Estimated by a model fitted to DFT

We ran ML-HSE06 on N on O's site next to Sn on Hf's site in monoclinic HfO2 [P21/c] (remark: shallow levels aren't counted) and found that its ε(3-/-) − E_v is 4.99 eV.

We ran estimated HSE06 on B replacing Ga paired with Al replacing Ga in IGZO [P2/m, monoclinic] (an ordered alloy) and found that its binding energy E_b (Al_{Ga}⁰ + B_{Ga}⁺ -> (Al_{Ga}–B_{Ga})⁺, positive means attraction) is 0.08 eV.